These calculated values have been blurred a little, so none is exact.

If you need the impurity-vacancy binding energy (positive for attraction) for Ta migration by the vacancy mechanism in Rh (Fm-3m, fcc, on Rh's site, paired with a vacancy of Rh), approximate r2SCAN gives -0.02 eV.
Q: What is the approximate r2SCAN impurity-vacancy binding energy (positive for attraction) for vacancy-mediated Au diffusion on the Al sublattice in aluminium? A: 0.23 eV.
For vacancy-mediated Al diffusion on the Mo sublattice in molybdenum, the approximate r2SCAN impurity-vacancy binding energy (positive for attraction) is about 0.11 eV.
In approximate r2SCAN, the impurity-vacancy binding energy (positive for attraction) associated with vacancy-mediated Re diffusion on the Rh sublattice in elemental rhodium is about -0.09 eV.
Our approximate r2SCAN estimate of the impurity-vacancy binding energy (positive for attraction) for vacancy-mediated Ni diffusion on the Mo sublattice in molybdenum is about 0.24 eV.
Estimated impurity-vacancy binding energy (positive for attraction) for Nb migration by the vacancy mechanism in Ta (Im-3m, bcc, on Ta's site, paired with a vacancy of Ta) (approximate r2SCAN): about 0.0 eV.
The impurity-vacancy binding energy (positive for attraction) that approximate r2SCAN assigns to Zr migration by the vacancy mechanism in Pt (Fm-3m, fcc, on Pt's site, paired with a vacancy of Pt) is -0.07 eV.
The approximate r2SCAN functional places the impurity-vacancy binding energy (positive for attraction) for vacancy-mediated Pt diffusion on the Ir sublattice in iridium at about 0.17 eV.
If you need the impurity-vacancy binding energy (positive for attraction) for vacancy-mediated Ni diffusion on the Au sublattice in gold (remark: 2 of the search's elastic bands or relaxations gave no result, which could hide a lower path), approximate r2SCAN gives about -0.04 eV.
Q: What is the approximate r2SCAN impurity-vacancy binding energy (positive for attraction) for Pt migration by the vacancy mechanism in Mo (Im-3m, bcc, on Mo's site, paired with a vacancy of Mo)? A: 0.65 eV.
Using approximate r2SCAN, we find that the impurity-vacancy binding energy (positive for attraction) for vacancy-mediated Mo diffusion on the W sublattice in wolfram is 0.06 eV.
